interface between NiSb₂ and AlGaN₂(0001̄) / ML-r2SCAN with HSE06 band edges (remark: this method failed a lab check) / Schottky barrier height for holes 1.9 eV
interface between LuSi and α-Ga₂O₃(0001) / ML-r2SCAN with HSE06 band edges (remark: this method failed a lab check) / Schottky barrier height for holes 4.8 eV
Ru2B3 on diamond(001) / ML-r2SCAN with HSE06 band edges (remark: this method failed a lab check) / Schottky barrier height for holes 0.8 eV
interface between V and N-terminated diamond(100) / ML-r2SCAN with HSE06 band edges (remark: this method failed a lab check) / Schottky barrier height for holes 1.9 eV